# Neural-network predictions for known or invented materials

Task: estimate the ML model of a dielectric-dependent hybrid with spin–orbit coupling result for CaSnO3/La0.5Y0.5LuO3 on SrHf0.25Ti0.75O3(001) (remark: this method failed a lab check).
Answer: valence-band offset (CaSnO<sub>3</sub> minus La<sub>0.5</sub>Y<sub>0.5</sub>LuO<sub>3</sub>) -1.4 eV

Task: estimate the ML model of a dielectric-dependent hybrid with spin–orbit coupling result for a KTa<sub>0.5</sub>Sb<sub>0.5</sub>O<sub>3</sub>/LaGaO<sub>3</sub> heterostructure on BaSnO<sub>3</sub>(001) (remark: this method failed a lab check).
Answer: valence-band offset (KTa<sub>0.5</sub>Sb<sub>0.5</sub>O<sub>3</sub> minus LaGaO<sub>3</sub>) -0.3 eV

Q: What does an ML model of a dielectric-dependent hybrid with spin–orbit coupling give for YInO3/BaTi0.25Ge0.75O3 on KTaO3(001) (remark: this method failed a lab check)?
A: The valence-band offset (YInO<sub>3</sub> minus BaTi<sub>0.25</sub>Ge<sub>0.75</sub>O<sub>3</sub>) is 0.0 eV.

Task: estimate the ML model of a dielectric-dependent hybrid with spin–orbit coupling result for a PbTiO<sub>3</sub>/BaHf<sub>0.75</sub>Ti<sub>0.25</sub>O<sub>3</sub> heterostructure on PrScO<sub>3</sub>(001) (remark: this method failed a lab check).
Answer: valence-band offset (PbTiO<sub>3</sub> minus BaHf<sub>0.75</sub>Ti<sub>0.25</sub>O<sub>3</sub>) 1.3 eV

Q: What does an ML model of a dielectric-dependent hybrid with spin–orbit coupling give for a β-Al<sub>0.5</sub>In<sub>0.25</sub>Ga<sub>1.25</sub>O<sub>3</sub>/β-Al<sub>0.75</sub>In<sub>0.25</sub>GaO<sub>3</sub> heterostructure on β-Ga<sub>2</sub>O<sub>3</sub>(010) (remark: this method failed a lab check)?
A: The valence-band offset (β-Al<sub>0.5</sub>In<sub>0.25</sub>Ga<sub>1.25</sub>O<sub>3</sub> minus β-Al<sub>0.75</sub>In<sub>0.25</sub>GaO<sub>3</sub>) is 0.1 eV.

Q: What does an ML model of a dielectric-dependent hybrid with spin–orbit coupling give for a KNbO<sub>3</sub>/BaSnO<sub>3</sub> heterostructure on NdScO<sub>3</sub>(001) (remark: this method failed a lab check)?
A: The valence-band offset (KNbO<sub>3</sub> minus BaSnO<sub>3</sub>) is 0.6 eV.

Task: estimate the ML model of a dielectric-dependent hybrid with spin–orbit coupling result for a Ba<sub>0.5</sub>Pb<sub>0.5</sub>Hf<sub>0.75</sub>Ti<sub>0.25</sub>O<sub>3</sub>/LaScO<sub>3</sub> heterostructure on PbSnO<sub>3</sub>(001) (remark: this method failed a lab check).
Answer: valence-band offset (Ba<sub>0.5</sub>Pb<sub>0.5</sub>Hf<sub>0.75</sub>Ti<sub>0.25</sub>O<sub>3</sub> minus LaScO<sub>3</sub>) 0.5 eV

Q: What does an ML model of a dielectric-dependent hybrid with spin–orbit coupling give for a β-(Al<sub>0.25</sub>Ga<sub>0.75</sub>)<sub>2</sub>O<sub>3</sub>/β-AlIn<sub>0.5</sub>Ga<sub>0.5</sub>O<sub>3</sub> heterostructure on β-Al<sub>0.5</sub>In<sub>0.25</sub>Ga<sub>1.25</sub>O<sub>3</sub>(010) (remark: this method failed a lab check)?
A: The valence-band offset (β-Al<sub>0.5</sub>Ga<sub>1.5</sub>O<sub>3</sub> minus β-AlIn<sub>0.5</sub>Ga<sub>0.5</sub>O<sub>3</sub>) is 0.1 eV.

Q: What does an ML model of a dielectric-dependent hybrid with spin–orbit coupling give for PbTiO3/AgTaO3 on NdGaO3(001) (remark: this method failed a lab check)?
A: The valence-band offset (PbTiO<sub>3</sub> minus AgTaO<sub>3</sub>) is 0.5 eV.

Q: What does an ML model of a dielectric-dependent hybrid with spin–orbit coupling give for a PbTiO<sub>3</sub>/SrHf<sub>0.5</sub>Sn<sub>0.5</sub>O<sub>3</sub> heterostructure on SrTiO<sub>3</sub>(001) (remark: this method failed a lab check)?
A: The valence-band offset (PbTiO<sub>3</sub> minus SrHf<sub>0.5</sub>Sn<sub>0.5</sub>O<sub>3</sub>) is 1.8 eV.

Q: What does an ML model of a dielectric-dependent hybrid with spin–orbit coupling give for Ba0.5Sr0.5Hf0.25Sn0.75O3/YSc0.5Lu0.5O3 on PrInO3(001) (remark: this method failed a lab check)?
A: The valence-band offset (Ba<sub>0.5</sub>Sr<sub>0.5</sub>Hf<sub>0.25</sub>Sn<sub>0.75</sub>O<sub>3</sub> minus YSc<sub>0.5</sub>Lu<sub>0.5</sub>O<sub>3</sub>) is -1.0 eV.

Q: What does an ML model of a dielectric-dependent hybrid with spin–orbit coupling give for a LaGaO<sub>3</sub>/K<sub>0.5</sub>Na<sub>0.5</sub>Ta<sub>0.5</sub>Nb<sub>0.5</sub>O<sub>3</sub> heterostructure on SrTiO<sub>3</sub>(001) (remark: this method failed a lab check)?
A: The valence-band offset (LaGaO<sub>3</sub> minus K<sub>0.5</sub>Na<sub>0.5</sub>Ta<sub>0.5</sub>Nb<sub>0.5</sub>O<sub>3</sub>) is 0.0 eV.

Q: What does an ML model of a dielectric-dependent hybrid with spin–orbit coupling give for a β-Al<sub>1.25</sub>In<sub>0.5</sub>Ga<sub>0.25</sub>O<sub>3</sub>/β-(Al<sub>0.375</sub>Ga<sub>0.625</sub>)<sub>2</sub>O<sub>3</sub> heterostructure on β-Al<sub>0.75</sub>Ga<sub>1.25</sub>O<sub>3</sub>(010) (remark: this method failed a lab check)?
A: The valence-band offset (β-Al<sub>1.25</sub>In<sub>0.5</sub>Ga<sub>0.25</sub>O<sub>3</sub> minus β-Al<sub>0.75</sub>Ga<sub>1.25</sub>O<sub>3</sub>) is -0.1 eV.

Q: What does an ML model of a dielectric-dependent hybrid with spin–orbit coupling give for β-Al1.25In0.25Ga0.5O3/β-Al0.5Ga1.5O3 on β-In0.25Ga1.75O3(010) (remark: this method failed a lab check)?
A: The valence-band offset (β-Al<sub>1.25</sub>In<sub>0.25</sub>Ga<sub>0.5</sub>O<sub>3</sub> minus β-Al<sub>0.5</sub>Ga<sub>1.5</sub>O<sub>3</sub>) is -0.2 eV.

Task: estimate the ML model of a dielectric-dependent hybrid with spin–orbit coupling result for a β-Al<sub>0.5</sub>In<sub>0.5</sub>GaO<sub>3</sub>/β-(Al<sub>0.25</sub>Ga<sub>0.75</sub>)<sub>2</sub>O<sub>3</sub> heterostructure on β-Al<sub>0.5</sub>Ga<sub>1.5</sub>O<sub>3</sub>(010) (remark: this method failed a lab check).
Answer: valence-band offset (β-Al<sub>0.5</sub>In<sub>0.5</sub>GaO<sub>3</sub> minus β-Al<sub>0.5</sub>Ga<sub>1.5</sub>O<sub>3</sub>) 0.2 eV

Task: estimate the ML model of a dielectric-dependent hybrid with spin–orbit coupling result for a β-(In<sub>0.125</sub>Ga<sub>0.875</sub>)<sub>2</sub>O<sub>3</sub>/β-(In<sub>0.25</sub>Ga<sub>0.75</sub>)<sub>2</sub>O<sub>3</sub> heterostructure on β-Ga<sub>2</sub>O<sub>3</sub>(001) (remark: this method failed a lab check).
Answer: valence-band offset (β-In<sub>0.25</sub>Ga<sub>1.75</sub>O<sub>3</sub> minus β-In<sub>0.5</sub>Ga<sub>1.5</sub>O<sub>3</sub>) -0.1 eV

Task: estimate the ML model of a dielectric-dependent hybrid with spin–orbit coupling result for an YScO<sub>3</sub>/BaTiO<sub>3</sub> heterostructure on BaZr<sub>0.75</sub>Ti<sub>0.25</sub>O<sub>3</sub>(001) (remark: this method failed a lab check).
Answer: valence-band offset (YScO<sub>3</sub> minus BaTiO<sub>3</sub>) -0.3 eV

Task: estimate the ML model of a dielectric-dependent hybrid with spin–orbit coupling result for a K<sub>0.5</sub>Ag<sub>0.5</sub>SbO<sub>3</sub>/BiScO<sub>3</sub> heterostructure on GdScO<sub>3</sub>(001) (remark: this method failed a lab check).
Answer: valence-band offset (K<sub>0.5</sub>Ag<sub>0.5</sub>SbO<sub>3</sub> minus BiScO<sub>3</sub>) -0.4 eV

Q: What does an ML model of a dielectric-dependent hybrid with spin–orbit coupling give for a KTa<sub>0.5</sub>Nb<sub>0.5</sub>O<sub>3</sub>/La<sub>0.5</sub>Bi<sub>0.5</sub>Al<sub>0.5</sub>Ga<sub>0.5</sub>O<sub>3</sub> heterostructure on SrZr<sub>0.25</sub>Ti<sub>0.75</sub>O<sub>3</sub>(001) (remark: this method failed a lab check)?
A: The valence-band offset (KTa<sub>0.5</sub>Nb<sub>0.5</sub>O<sub>3</sub> minus La<sub>0.5</sub>Bi<sub>0.5</sub>Al<sub>0.5</sub>Ga<sub>0.5</sub>O<sub>3</sub>) is -0.4 eV.

Task: estimate the ML model of a dielectric-dependent hybrid with spin–orbit coupling result for a β-(Al<sub>0.25</sub>Ga<sub>0.75</sub>)<sub>2</sub>O<sub>3</sub>/β-Al<sub>0.5</sub>In<sub>0.25</sub>Ga<sub>1.25</sub>O<sub>3</sub> heterostructure on β-Al<sub>1.5</sub>In<sub>0.5</sub>O<sub>3</sub>(001) (remark: this method failed a lab check).
Answer: valence-band offset (β-Al<sub>0.5</sub>Ga<sub>1.5</sub>O<sub>3</sub> minus β-Al<sub>0.5</sub>In<sub>0.25</sub>Ga<sub>1.25</sub>O<sub>3</sub>) 0.0 eV

Task: estimate the ML model of a dielectric-dependent hybrid with spin–orbit coupling result for a β-Al<sub>1.5</sub>In<sub>0.25</sub>Ga<sub>0.25</sub>O<sub>3</sub>/β-(Al<sub>0.625</sub>Ga<sub>0.375</sub>)<sub>2</sub>O<sub>3</sub> heterostructure on β-Ga<sub>2</sub>O<sub>3</sub>(001) (remark: this method failed a lab check).
Answer: valence-band offset (β-Al<sub>1.5</sub>In<sub>0.25</sub>Ga<sub>0.25</sub>O<sub>3</sub> minus β-Al<sub>1.25</sub>Ga<sub>0.75</sub>O<sub>3</sub>) -0.1 eV

Task: estimate the ML model of a dielectric-dependent hybrid with spin–orbit coupling result for LaGaO3/BaGeO3 on SrHfO3(001) (remark: this method failed a lab check).
Answer: valence-band offset (LaGaO<sub>3</sub> minus BaGeO<sub>3</sub>) -0.2 eV

Task: estimate the ML model of a dielectric-dependent hybrid with spin–orbit coupling result for a PbSnO<sub>3</sub>/KNbO<sub>3</sub> heterostructure on K<sub>0.5</sub>Na<sub>0.5</sub>NbO<sub>3</sub>(001) (remark: this method failed a lab check).
Answer: valence-band offset (PbSnO<sub>3</sub> minus KNbO<sub>3</sub>) 0.5 eV

Q: What does an ML model of a dielectric-dependent hybrid with spin–orbit coupling give for a BiScO<sub>3</sub>/Sr<sub>0.5</sub>Pb<sub>0.5</sub>Zr<sub>0.5</sub>Hf<sub>0.5</sub>O<sub>3</sub> heterostructure on KTa<sub>0.25</sub>Sb<sub>0.75</sub>O<sub>3</sub>(001) (remark: this method failed a lab check)?
A: The valence-band offset (BiScO<sub>3</sub> minus Sr<sub>0.5</sub>Pb<sub>0.5</sub>Zr<sub>0.5</sub>Hf<sub>0.5</sub>O<sub>3</sub>) is 0.0 eV.

Q: What does an ML model of a dielectric-dependent hybrid with spin–orbit coupling give for β-Al0.5Ga1.5O3/β-Al0.5In0.25Ga1.25O3 on β-Al1.5In0.25Ga0.25O3(001) (remark: this method failed a lab check)?
A: The valence-band offset (β-Al<sub>0.5</sub>Ga<sub>1.5</sub>O<sub>3</sub> minus β-Al<sub>0.5</sub>In<sub>0.25</sub>Ga<sub>1.25</sub>O<sub>3</sub>) is -0.1 eV.

Q: What does an ML model of a dielectric-dependent hybrid with spin–orbit coupling give for a LaAl<sub>0.25</sub>Lu<sub>0.75</sub>O<sub>3</sub>/PbTiO<sub>3</sub> heterostructure on SrHf<sub>0.25</sub>Ti<sub>0.75</sub>O<sub>3</sub>(001) (remark: this method failed a lab check)?
A: The valence-band offset (LaAl<sub>0.25</sub>Lu<sub>0.75</sub>O<sub>3</sub> minus PbTiO<sub>3</sub>) is -0.7 eV.

Q: What does an ML model of a dielectric-dependent hybrid with spin–orbit coupling give for SrHf0.75Ti0.25O3/Ba0.5Pb0.5ZrO3 on BaSnO3(001) (remark: this method failed a lab check)?
A: The valence-band offset (SrHf<sub>0.75</sub>Ti<sub>0.25</sub>O<sub>3</sub> minus Ba<sub>0.5</sub>Pb<sub>0.5</sub>ZrO<sub>3</sub>) is -0.7 eV.

Task: estimate the ML model of a dielectric-dependent hybrid with spin–orbit coupling result for NaSbO3/CaZrO3 on KTaO3(001) (remark: this method failed a lab check).
Answer: valence-band offset (NaSbO<sub>3</sub> minus CaZrO<sub>3</sub>) -0.2 eV

Q: What does an ML model of a dielectric-dependent hybrid with spin–orbit coupling give for Y0.5Bi0.5ScO3/AgNbO3 on BaTiO3(001) (remark: this method failed a lab check)?
A: The valence-band offset (Y<sub>0.5</sub>Bi<sub>0.5</sub>ScO<sub>3</sub> minus AgNbO<sub>3</sub>) is 0.1 eV.

Task: estimate the ML model of a dielectric-dependent hybrid with spin–orbit coupling result for a β-Al<sub>0.25</sub>In<sub>0.5</sub>Ga<sub>1.25</sub>O<sub>3</sub>/β-Ga<sub>2</sub>O<sub>3</sub> heterostructure on β-AlIn<sub>0.25</sub>Ga<sub>0.75</sub>O<sub>3</sub>(010) (remark: this method failed a lab check).
Answer: valence-band offset (β-Al<sub>0.25</sub>In<sub>0.5</sub>Ga<sub>1.25</sub>O<sub>3</sub> minus β-Ga<sub>2</sub>O<sub>3</sub>) 0.2 eV

Task: estimate the ML model of a dielectric-dependent hybrid with spin–orbit coupling result for β-AlGaO3/β-Al0.75Ga1.25O3 on β-AlIn0.5Ga0.5O3(001) (remark: this method failed a lab check).
Answer: valence-band offset (β-AlGaO<sub>3</sub> minus β-Al<sub>0.75</sub>Ga<sub>1.25</sub>O<sub>3</sub>) -0.1 eV

Q: What does an ML model of a dielectric-dependent hybrid with spin–orbit coupling give for a KNbO<sub>3</sub>/Sr<sub>0.5</sub>Pb<sub>0.5</sub>Sn<sub>0.5</sub>Ti<sub>0.5</sub>O<sub>3</sub> heterostructure on BaSnO<sub>3</sub>(001) (remark: this method failed a lab check)?
A: The valence-band offset (KNbO<sub>3</sub> minus Sr<sub>0.5</sub>Pb<sub>0.5</sub>Sn<sub>0.5</sub>Ti<sub>0.5</sub>O<sub>3</sub>) is -0.3 eV.